Surrogate-model predictions

Compound, Symmetry, Case, Method, Migration barrier [eV]
zinc-blende AlAs, F-43m, "interstitial calcium (Caᵢ) diffusion, q=+2", ML-estimated r2SCAN, 1.56
polar orthorhombic HfO₂, Pca2₁, "diffusion of oxygen-site carbon via oxygen vacancies, q=+2", ML-r2SCAN, 1.38
HfZrO4, Pc, "P migration by the interstitial mechanism, ordered ferroelectric, charge +1", ML-predicted r2SCAN, 1.06
bulk 2H-WSe₂, P6₃/mmc, "interstitial boron (Bᵢ) diffusion, q=+1", ML-estimated HSE06, 1.17